A fitted model's guesses (not calculations)

Calculations on LaIn(PO4)2 (space group I-4m2) with ML-r²SCAN yield a frequency of the highest longitudinal optical (LO) mode at the Γ point of 1174 cm^-1.
Calculations on AlHfF7 (space group Pnma) with ML-r²SCAN yield a frequency of the highest longitudinal optical (LO) mode at the Γ point of 768 cm^-1.